Approximate values from a learned model for known or invented materials.

Lu₅Al₄ [Pnma] was studied in ML-r2SCAN, where its R(450 nm) equals 49.7 %. Within ML-r2SCAN, Zr₂Re₃BiAs₃PdRh₄ [P3] is found to have a R(450 nm) of 52.4 %. Ca6Ni3PtN6 [Imm2] was studied in ML-r2SCAN, where its R(450 nm) equals 27.9 %. Within ML-r2SCAN, Ni3GeBP8Rh [I-4m2] is found to have a R(450 nm) of 47.9 %.